# Values estimated by a neural network for possibly hypothetical materials (not calculations)

[ML-DFT-HSE06] Rb2BiSbS4 (space group #2): reflectance R (hν < Eg) = 0.159
[ML-DFT-HSE06] YAlP3H9 (space group #166): reflectance R (hν < Eg) = 0.107
[ML-r2SCAN and r2SCAN+rVV10] Cd2TeAs3Cl9 (space group #70): reflectance R (hν < Eg) = 0.132
[ML-r2SCAN+U] La2MgNiO6 (space group #12): reflectance R (hν < Eg) = 0.181
[ML-r2SCAN and PBEsol+U] ZnAlCrO4 (space group #115): reflectance R (hν < Eg) = 0.124
[ML-DFT-r2SCAN] Zn3Ga2GeAs2O12 (space group #34): reflectance R (hν < Eg) = 0.096
[ML-DFT-HSE06] Mn(TeO4)2 (space group #12): reflectance R (hν < Eg) = 0.118
[ML-r2SCAN+U and HSE06] LiMgFe(PO4)2 (space group P-1): reflectance R (hν < Eg) = 0.072